Approximate values: calculated results with some random noise added.

Result for the AlGaSb (Al content 81.25%)–InAsSb (Sb content 31.25%) heterointerface, coherently strained to (001)-oriented InAs0.6875Sb0.3125 (remark: a layer has next to no gap), approximate HSE06 + spin-orbit coupling level, valence-band offset (Al0.8125Ga0.1875Sb minus InAs0.6875Sb0.3125): about 0.2 eV.
In approximate r2SCAN+rVV10 with HSE06 band edges, the conduction-band offset (MgO minus CaMg2Sb2) associated with CaMg2Sb2 (10-11) covered by MgO (100) is 2.93 eV.
The short answer is that the approximate DFT (r2SCAN) energy change on moving the impurity from bulk silicon to the interface for B_Ge or B_Si at the Si0.5Ge0.5/Si(110) interface (areal density 1.19 × 10¹⁴ cm⁻²) (remark: the alloy is an ordered stand-in) is -0.26 eV.
The approximate r2SCAN+rVV10 with HSE06 band edges value of the n-type barrier height for monolayer MoTe2 on Au(100) (remark: this method failed a lab check: a barrier's change between two contacts, against spectra) is 1.0 eV.
In this work, the segregation energy E_seg from the Si0.5Ge0.5 interior for Mg_Ge or Mg_Si at the Si0.5Ge0.5/Si(111) interface (areal density 1.95 × 10¹⁴ cm⁻²) (remark: the alloy is an ordered stand-in) at the approximate DFT (r2SCAN) level is 0.0 eV.
Based on approximate DFT (r2SCAN), the energy for Ge-site substitution in the second atomic layer of Ge with respect to the main interfacial site for B substituting for Ge or Si at the Ge/Si(001) heterointerface (areal density 1.69 × 10¹⁴ cm⁻²) is estimated at 0.06 eV.
Approximate hybrid DFT (HSE06) predicts the E_bind (energy cost of separating the pair) for neutral pair from neutral constituents for the sodium-sodium pair (Na_Sn–Na_Sn) in tetragonal SnO to be 0.0 eV.
We consider the nitrogen-carbon pair (N_O–C_O) in monoclinic HfO2 (remark: a level of C_O–N_O may be missing), for which the approximate hybrid DFT (HSE06) metastable (2−/−) CTL below the CBM is 1.6 eV.
The approximate dielectric-dependent hybrid + spin-orbit coupling functional places the valence-band offset (SrTiO3 minus KTaO3) for the SrTiO3–KTaO3 heterointerface, coherently strained to (001)-oriented K0.5Ag0.5Ta0.25Sb0.75O3 at 0.4 eV.
Entry for interfacial Cu_i in Si0.5Ge0.5/Si(110) (areal density 1.19 × 10¹⁴ cm⁻²) (remark: the alloy is an ordered stand-in): approximate DFT (r2SCAN) E_rel of an interstitial in the Si0.5Ge0.5 interior vs. the main interface site = 0.2 eV.
Method: approximate hybrid DFT (HSE06); property: E_bind (energy cost of separating the pair) for neutral pair from neutral constituents; structure: the phosphorus-gallium pair (P_Ge–Ga_Si) in zinc blende Si0.5Ge0.5 (modeled as an ordered alloy); value: about 1.88 eV.
Approximate hybrid DFT (HSE06) metastable donor ionization energy (0/+) for the oxygen-tungsten pair (O_i–W_Hf) in ordered Hf0.5Zr0.5O2 (Pc, No. 7, modeled as an ordered alloy): about 4.18 eV.
For the yttrium-yttrium pair (Y_Ti–Y_Ti) in anatase TiO2 (I4_1/amd, No. 141), the E_bind (energy cost of separating the pair) for Fermi level in the middle of the gap expected from approximate hybrid DFT (HSE06) is -0.1 eV.
Using approximate dielectric-dependent hybrid + spin-orbit coupling, we find that the valence-band offset (BiInO3 minus Ba0.5Sr0.5ZrO3) for the BiInO3–Ba0.5Sr0.5ZrO3 heterointerface, coherently strained to (001)-oriented BiInO3 is about 1.14 eV.
The approximate hybrid DFT (HSE06) functional places the (2−/0) CTL below the CBM for the scandium-aluminum pair (Sc_Hf–Al_Hf) in ferroelectric orthorhombic HfO2 (remark: the host may rearrange around Al_Hf–Sc_Hf(0)) at about 4.36 eV.
Result for the hydrogen-sulfur pair (H_i–S_O) in low quartz (SiO2), approximate hybrid DFT (HSE06) level, E_bind (energy cost of separating the pair) for neutral pair from neutral constituents: -0.13 eV.
